Formula	Space group	Case	Theory	Site-exchange energy for two neighboring atoms [eV]
Ga2Al4O9	P-3c1	Al_Ga + Ga_Al antisite pair, charge: 0	ML-r²SCAN	0.0
ZrSc3Ti3Sn	P-4m2	Sc_Sn + Sn_Sc antisite pair, charge: 0	ML-r²SCAN	0.9
NiPdBi	P4/nmm	Ni_Pd + Pd_Ni antisite pair, charge: 0	ML-r²SCAN	0.4
Ru2Sr3	I4/mmm	Sr_Ru + Ru_Sr antisite pair, charge: 0	ML-r²SCAN	2.9
Cr3NiAl2O	Fd-3m	Al and Ni on each other's sites, charge: 0	ML-r²SCAN	1.3
MgHfGe3O9	P-1	Ge_Mg + Mg_Ge antisite pair, charge: 0	ML-r²SCAN	1.5
ordered CoSn0.5Ge0.5	P2_1/c	Ge_Sn + Sn_Ge antisite pair, charge: 0	ML-r²SCAN	0.2
Zr4Zn7Pt12Au	P-3m1	Pt_Zn + Zn_Pt antisite pair, charge: 0	ML-r²SCAN	0.6
ordered Sr1.5Ca1.5Al3Ga4Ge4	P-3m1	Al_Ga + Ga_Al antisite pair, charge: 0	ML-r²SCAN	0.0
Zr2Si3	Fmmm	Zr_Si + Si_Zr antisite pair, charge: 0	ML-r²SCAN	4.2
La3Mg2AgW2Au	C222	Mg and Ag on each other's sites, charge: 0	ML-r²SCAN	0.2
Pr6SiP4	Cmcm	Si and Pr on each other's sites, charge: 0	ML-r2SCAN+rVV10	4.8
BaPd5Ga2	Immm	Ga_Pd + Pd_Ga antisite pair, charge: 0	ML-r²SCAN	1.3
NiPdSb	P-62m	Ni_Pd + Pd_Ni antisite pair, charge: 0	ML-r²SCAN	0.4
Rh2PtSb	P4/mmm	Pt_Sb + Sb_Pt antisite pair, charge: 0	ML-r²SCAN	1.8
MnCu2	Immm	Mn_Cu + Cu_Mn antisite pair, charge: 0	ML-r²SCAN	0.3